# ML estimates for real and hypothetical materials (not calculations)

Formula & Space group & Functional & Wavelength of the dip in reflectivity [nm] \\
\hline
Fe$_{3}$Pd$_{8}$ & P6$_{3}$/m & ML-DFT-r2SCAN & 550 \\
AlAs3Sb4 & R3m & ML-r2SCAN+rVV10 & 553 \\
Mg$_{2}$NiZn$_{3}$ & Cmcm & ML-DFT-r2SCAN & 563 \\
HfRh$_{4}$Ir & F$\bar{4}$3m & ML-DFT-r2SCAN & 439 \\